Properties predicted by machine learning for materials that may not exist (not calculations):

B4 Ga3 O12 Yb1 [R32, #155], absolute temperature 300 K
functional: ML-r2SCAN
specific-heat-weighted anharmonic phonon linewidth in percent of frequency: 2.0

Mg1 P2 Zn2 [P-3m1, #164], absolute temperature 300 K
functional: ML-r2SCAN
specific-heat-weighted anharmonic phonon linewidth in percent of frequency: 4.6

Ag1 O6 Se2 Sr1 [C2/c, #15], absolute temperature 300 K
functional: ML-r2SCAN
specific-heat-weighted anharmonic phonon linewidth in percent of frequency: 3.0

Ag2ZnSiSe2S2 [P-1], at 300 K
functional: ML-r2SCAN
specific-heat-weighted anharmonic phonon linewidth in percent of frequency: 6.1

Ra3 Sc2 Se6 [I4/mmm, #139], absolute temperature 300 K
functional: ML-r2SCAN
specific-heat-weighted anharmonic phonon linewidth in percent of frequency: 3.2

Al3 Au6 In3 Se4 Te8 [I-4, #82], absolute temperature 300 K
functional: ML-r2SCAN
specific-heat-weighted anharmonic phonon linewidth in percent of frequency: 7.7

C2 Mn1 O6 [P42/mnm, #136], absolute temperature 300 K
functional: ML-r2SCAN+U
specific-heat-weighted anharmonic phonon linewidth in percent of frequency: 1.5

N8 Ti3 Zn4 Zr1 [P3m1, #156], absolute temperature 300 K
functional: ML-r2SCAN
specific-heat-weighted anharmonic phonon linewidth in percent of frequency: 4.9

Al1 Ge2 La1 S9 Sr2 [I-4m2, #119], absolute temperature 300 K
functional: ML-r2SCAN+rVV10
specific-heat-weighted anharmonic phonon linewidth in percent of frequency: 2.3

Ge1 Li4 Mn1 S7 Sn1 [P-1, #2], absolute temperature 300 K
functional: ML-r2SCAN+rVV10
specific-heat-weighted anharmonic phonon linewidth in percent of frequency: 3.0

Ag2 As1 O6 V1 [Pnma, #62], absolute temperature 300 K
functional: ML-r2SCAN
specific-heat-weighted anharmonic phonon linewidth in percent of frequency: 6.2

Al1 La3 Mg1 S7 [P63, #173], absolute temperature 300 K
functional: ML-r2SCAN
specific-heat-weighted anharmonic phonon linewidth in percent of frequency: 1.9

Cl5 Y2 [P21/m, #11], absolute temperature 300 K
functional: ML-r2SCAN+rVV10
specific-heat-weighted anharmonic phonon linewidth in percent of frequency: 1.4

Cd1 Li2 O2 Se2 Si1 [C2, #5], absolute temperature 300 K
functional: ML-r2SCAN
specific-heat-weighted anharmonic phonon linewidth in percent of frequency: 2.9

C1 O4 Sc4 [Cmc21, #36], absolute temperature 300 K
functional: ML-r2SCAN
specific-heat-weighted anharmonic phonon linewidth in percent of frequency: 1.5

Ca1 Ni3 O7 [P-1, #2], absolute temperature 300 K
functional: ML-r2SCAN
specific-heat-weighted anharmonic phonon linewidth in percent of frequency: 0.7